compound; theory; unrelaxed work of separation [J/m²]
monolayer BiOCl contacted by Cd(0001); ML-r2SCAN+rVV10; 0.3
monolayer BiOCl on Al(110); ML-r2SCAN+rVV10; 0.3
monolayer WSSe (Se side down) contacted by Os(10-10); ML-r2SCAN+rVV10; 1.4
monolayer Bi2Te3 contacted by Pt(111); ML-r2SCAN+rVV10; 1.6
monolayer Sb2Te3 contacted by VSe2; ML-r2SCAN+rVV10; 0.3
monolayer BiOBr contacted by ZrTe2; ML-r2SCAN+rVV10; 0.2
monolayer SnO contacted by TiS2; ML-r2SCAN+rVV10; 0.2
monolayer InSe contacted by Ni(100); ML-r2SCAN+rVV10; 1.9
monolayer MoS2 contacted by Ti3C2Cl2; ML-r2SCAN+rVV10; 0.3
monolayer SnS2 on As(0001); ML-r2SCAN+rVV10; 0.3
monolayer Sb2Te3 contacted by NbC(100); ML-r2SCAN+rVV10; 0.7
monolayer GaS on As(0001); ML-r2SCAN+rVV10; 0.2
monolayer WS2 contacted by Cu(100); ML-r2SCAN+rVV10; 0.9
monolayer GaTe on VS2; ML-r2SCAN+rVV10; 0.3
monolayer ZrSe3 on Rh(111); ML-r2SCAN+rVV10; 2.2
monolayer MoSSe (S side down) on Au(110); ML-r2SCAN+rVV10; 0.8
monolayer h-BN contacted by TiS2; ML-r2SCAN+rVV10; 0.3
monolayer InSe contacted by Re(0001); ML-r2SCAN+rVV10; 2.3
monolayer arsenene contacted by Bi(01-12); ML-r2SCAN+rVV10; 0.3
monolayer phosphorene contacted by Re(0001); ML-r2SCAN+rVV10; 3.8
monolayer h-BN contacted by NiSi2(110); ML-r2SCAN+rVV10; 0.3
monolayer SnSe2 on IrO2(110); ML-r2SCAN+rVV10; 0.7
monolayer SnS2 contacted by Ru(0001); ML-r2SCAN+rVV10; 6.3
monolayer GaS contacted by Td-WTe2; ML-r2SCAN+rVV10; 0.2